These calculated values have been blurred a little, so none is exact.

According to approximate r²SCAN, the E_a for diffusion for migration of the In_Nb–V_Nb pair in bcc Nb equals about 2.8 eV.
The approximate r2SCAN+rVV10 with HSE06 band edges data give the conduction band offset of the film with respect to the substrate for wurtz-stannite Cu2ZnSiS4(010) on a trigonal SrZn2As2(0001) substrate as about 0.1 eV.
The approximate r2SCAN+rVV10 with HSE06 band edges number for the valence band offset of the film with respect to the substrate of F-43m TiCoSb(110) on I-42d CuGaSe2(101) is 0.0 eV.
The approximate r2SCAN+rVV10 data give the W_sep for rock-salt HoS(100) on a tetragonal TeO2(100) substrate (remark: this method failed a lab check: work of separation) as about 3.8 J/m^2.
The table lists the approximate HSE06 (Ansatz, on a learned potential's structure, mesh ang: 24) grain boundary segregation energy per defect for a Σ5(210) grain boundary in Ir with Cl for its roomy atom as about -2.43 eV.
The entry for the W Σ3(112) grain boundary with P substituted at the loose site records the approximate HSE06 (Ansatz, on a learned potential's structure, mesh ang: 24) grain boundary segregation energy per defect as about -0.97 eV.
The approximate r2SCAN+rVV10 with HSE06 band edges prediction for the n-type Schottky barrier height of Pt(111) on Ga2O3(010) (β-gallia structure) is about 1.65 eV.
In the approximate HSE06+SOC description of the In0.4375Ga0.5625As0.0625P0.9375/GaAs1−xPx (x = 0.1875) heterojunction on GaP0.9375Sb0.0625(001), the valence band offset of the first layer with respect to the second layer is -0.32 eV.
Q: What is the approximate HSE06 charge-state transition level (+/2+) under the CBM for N replacing O next to F replacing O in sapphire (Al2O3)? A: about 7.24 eV.
Entry for F replacing N next to Al replacing Ga in wurtzite GaN: approximate HSE06 E_b (positive = bound) for Fermi level at the conduction band minimum = 0.18 eV.
[approximate r²SCAN] The maximum E_saddle among steps that move the dopant for migration of the Zn_Ga–V_Ga pair in zinc blende GaAs (4- charge state) (remark: The guest and the vacancy have formal charges of one sign, so they may repel, and be kept together only by the definition) is 2.0 eV.
